Compound; Theory; Remark; Effective work function [eV]
crystalline Hf3Sc on amorphous Al2O3; ML-r2SCAN; "a learned potential made the glass; this method failed a lab check"; 3.52
NiSc/a-Al2O3, with 7 interfacial O atoms per nm²; ML-r2SCAN; "a learned potential made the glass; this method failed a lab check"; 3.55
Ti3Ru/a-ZrO2; ML-r2SCAN; "a learned potential made the glass; this method failed a lab check"; 3.76
crystalline WC on amorphous HfSiO4; ML-r2SCAN; "a learned potential made the glass; this method failed a lab check"; 4.52
crystalline MoWC2/a-SiO2; ML-r2SCAN; "a learned potential made the glass; this method failed a lab check"; 4.22
crystalline W3ZrN4/a-HfO2; ML-r2SCAN; "a learned potential made the glass; this method failed a lab check"; 4.43
Ru3Hf/a-HfO2, with 2 interfacial O atoms per nm²; ML-r2SCAN; "a learned potential made the glass; this method failed a lab check"; 4.25
crystalline Hf3Ta/a-ZrO2, with 4.5 interfacial O atoms per nm²; ML-r2SCAN; "a learned potential made the glass; this method failed a lab check"; 3.56
LaRh on amorphous HfO2; ML-r2SCAN; "a learned potential made the glass; this method failed a lab check"; 3.40
crystalline Y/a-ZrO2; ML-r2SCAN; "a learned potential made the glass; this method failed a lab check"; 3.51
crystalline VC/a-Al2O3; ML-r2SCAN; "a learned potential made the glass; this method failed a lab check"; 4.43
Lu3Ni on amorphous SiO2; ML-r2SCAN; "a learned potential made the glass; this method failed a lab check"; 3.27
crystalline HfNbN2/a-HfO2, with 4.5 interfacial O atoms per nm²; ML-r2SCAN; "a learned potential made the glass; this method failed a lab check"; 4.42
largely disordered Ir3Cd/a-ZrO2, with 2 interfacial O atoms per nm²; ML-r2SCAN; "a learned potential made the glass; this method failed a lab check"; 4.97
crystalline W3Ru on amorphous ZrO2; ML-r2SCAN; "a learned potential made the glass; this method failed a lab check"; 4.12
crystalline Ta3Au/a-ZrO2; ML-r2SCAN; "a learned potential made the glass; this method failed a lab check"; 3.75
Tc3Zr on amorphous SiO2; ML-r2SCAN; "a learned potential made the glass; this method failed a lab check"; 3.92
crystalline HfCr on amorphous ZrO2 with 2 O/nm² between them; ML-r2SCAN; "a learned potential made the glass; this method failed a lab check"; 3.51
Tl3Hf/a-Al2O3; ML-r2SCAN; "a learned potential made the glass; this method failed a lab check"; 3.78
crystalline TiN/a-Al2O3, with 4.5 interfacial O atoms per nm²; ML-r2SCAN; "a learned potential made the glass; this method failed a lab check"; 5.42
Mo3Ru/a-Al2O3, with 4.5 interfacial O atoms per nm²; ML-r2SCAN; "a learned potential made the glass; this method failed a lab check"; 4.62
crystalline Ta3PdN4 on amorphous ZrO2 with 4.5 O/nm² between them; ML-r2SCAN; "a learned potential made the glass; this method failed a lab check"; 4.65
Pt3Mg/a-ZrO2; ML-r2SCAN; "a learned potential made the glass; this method failed a lab check"; 4.58
crystalline MoHf on amorphous HfO2 with 2 O/nm² between them; ML-r2SCAN; "a learned potential made the glass; this method failed a lab check"; 3.69